Neural-network predictions for known or invented materials:

Calculations on monolayer SnS on CoSi2(111) with ML-r2SCAN+rVV10 yield an ideal work of separation (unrelaxed) of 0.79 J m-2. Calculations on the Ti(0001)–1L-ZrS3 interface with ML-r2SCAN+rVV10 yield an ideal work of separation (unrelaxed) of 6.47 J m-2. Calculations on monolayer MoSSe (Se side down) on Nb(100) with ML-r2SCAN+rVV10 yield an ideal work of separation (unrelaxed) of 2.10 J m-2. Calculations on the Ni(111)–1L-WS2 interface with ML-r2SCAN+rVV10 yield an ideal work of separation (unrelaxed) of 1.23 J m-2. Calculations on the V(110)–1L-ZrSe2 interface with ML-r2SCAN+rVV10 yield an ideal work of separation (unrelaxed) of 2.50 J m-2. With ML-r2SCAN+rVV10, we obtain for the Ta(110)–1L-HfS2 interface an ideal work of separation (unrelaxed) of 2.54 J m-2. Calculations on monolayer WSSe (S side down) on Pd(111) with ML-r2SCAN+rVV10 yield an ideal work of separation (unrelaxed) of 1.32 J m-2. Calculations on the CoSi2(110)–1L-ZrSe2 interface with ML-r2SCAN+rVV10 yield an ideal work of separation (unrelaxed) of 0.76 J m-2.